Calculated results with some random noise added

{"compound": "4H-SiC", "space_group": "P63mc", "system": "one Ga atom in place of a host Si atom with a single B atom replacing Si as its nearest neighbour", "method": "approximate HSE06", "binding energy evaluated at mid-gap [eV]": -0.44}
{"compound": "monoclinic HfO2", "space_group": "P21/c", "system": "single Ta atom replacing Hf as a nearest neighbour of the Y-on-Hf substitution", "method": "approximate HSE06", "binding energy (positive if they attract) (Ta_Hf(0) + Y_Hf(-1) → Ta_Hf–Y_Hf(-1)) [eV]": 0.1}
{"compound": "wurtzite GaN", "space_group": "P63mc", "system": "single Sc atom replacing Ga and Al at a site normally held by Ga on neighbouring sites", "method": "approximate HSE06", "energy lowering upon pairing, Al_Ga(0) + Sc_Ga(0) → Al_Ga–Sc_Ga(0) [eV]": -0.3}
{"compound": "α-Al2O3", "system": "Ca on Al's site next to Mg on Al's site", "method": "approximate HSE06", "remark": "the host may rearrange around Ca_Al–Mg_Al(+2)", "stabilization energy of the pair in Ca_Al(+1) + Mg_Al(+1) → Ca_Al–Mg_Al(+2) [eV]": 1.08}